Estimated by a model fitted to DFT

The Sn_Hf-H_i complex in HfSiO4 [I41/amd] was studied in estimated HSE06, where its binding energy (positive if they attract) (Sn_Hf(0) + H_i(-1) → Sn_Hf–H_i(-1)) equals 0.92 eV. N on the O sublattice as a nearest neighbour of one Mn atom in an interstitial position in monoclinic HfO2 was studied in estimated HSE06, where its binding energy, neutral complex from neutral partners equals 2.73 eV. A complex of carbon replacing a gallium atom and magnesium substituting for gallium in monoclinic Ga2O3 was studied in ML-estimated HSE06 (remark: shallow levels aren't counted), where its E(+2/+1) − E_VBM equals 0.24 eV. Within ML-estimated HSE06, the Ga_O-Zn_i complex in wurtzite ZnO is found to have a stabilization energy of the pair in Ga_O(+3) + Zn_i(+2) → Ga_O–Zn_i(+5) of -1.7 eV.